ML-r2SCAN meta-GGA predicts that rhombohedral CoCr3Mn2Se8 (R-3m, No. 166) (remark: without LO-TO splitting) has a top zone-centre optical mode of 284 cm^-1.
ML-r2SCAN meta-GGA gives tetragonal CrMn2Ni9 (P4/mmm, No. 123) an E_f of -0.11 eV atom⁻¹.
ML-r2SCAN+U predicts that monoclinic As2O7W (010) (P21/c, No. 14) (from the bulk band edges) has an ionisation energy of 8.43 eV.
ML-r2SCAN meta-GGA predicts that tetragonal GaRuSm (P4/nbm, No. 125) has an electron-phonon resistivity at 300 K of 68 micro-ohm cm.
ML-r2SCAN meta-GGA predicts that the (118) surface of HfGa2 (I41/amd) has an E_vac − EF of 4.27 eV.
ML-r2SCAN meta-GGA gives ZnAl4As4S (Pcca) (at 300 K) an isotopically pure lattice thermal conductivity of 15.3 W/(m K).
ML-HSE06+SOC gives a Cd0.5625Mg0.4375S0.5Se0.5/GaAs1−xSbx (x = 0.75) heterostructure (substrate: InP(001)) (remark: this method failed a lab check) a valence band step from the second layer to the first layer of -2.05 eV.
ML-r2SCAN meta-GGA predicts that a film of crystalline Zr3AlN4 on Al2O3, interfacial oxygen 7 nm⁻² (remark: a learned potential made the glass) has an unrelaxed W_sep of 4.31 J m-2.